Within ML-r2SCAN, HgKS₃Sb (C2/c) is found to have an εs of 14.7.

O₃Se₂Sm₂Sr₂ (P2₁) was studied in ML-r2SCAN and HSE06, where its εs equals 13.4.

Within ML-r2SCAN, bixbyite thulium(III) oxide is found to have an εs of 12.3.

Within ML-r2SCAN, BaCu₂F₁₂GaIn (P4̄m2) is found to have an εs of 8.7.